Surrogate-model predictions

## I4/m Ti5Te4(110) on Cmcm TaB(001)
ML-r2SCAN+rVV10 results
work of separation per unit area: 1.88 J/m²

## Ag2BaS2(10-11) on Ba2ZrO4(001)
ML-r2SCAN+rVV10 results
work of separation per unit area: 0.84 J/m²

## YPt3(110) on Ba2MgWO6(110)
ML-r2SCAN+rVV10 results
remark: this method failed a lab check: work of separation
work of separation per unit area: 1.82 J/m²

## Fe(110) on BaTe3(100)
ML-r2SCAN+rVV10 results
remark: this method failed a lab check: work of separation
work of separation per unit area: 2 J/m²

## Cu(110) on Bi2Ir2O7(100)
ML-r2SCAN+rVV10 results
work of separation per unit area: 2.12 J/m²

## PrCd(110) on NbRu(111)
ML-r2SCAN+rVV10 results
work of separation per unit area: 3.41 J/m²

## ZrS(001) on BaTiF6(10-10)
ML-r2SCAN+rVV10 results
remark: this method failed a lab check: work of separation
work of separation per unit area: 0.55 J/m²

## tetragonal YSi2(001) on Pt3Si(11-1)
ML-r2SCAN+rVV10 results
work of separation per unit area: 3.65 J/m²